Machine-learning estimates, not calculations

surrogate r2SCAN+rVV10 predicts that P-31c Ti3O(10-11) on Pcca BiGaO3(001) (remark: this method failed a lab check: work of separation) has a work of separation of 3.06 J/m².

surrogate r2SCAN+rVV10 gives orthorhombic LaBO3(101)/SiO2(001) [P41212] a work of separation of 2.3 J/m².